# Approximate values from a learned model for real and hypothetical materials

We ran ML-r2SCAN on the (001) surface of Yb2Ir2C3 [C2/m] and found that its mean in-plane tensile surface stress is 0.80 N/m.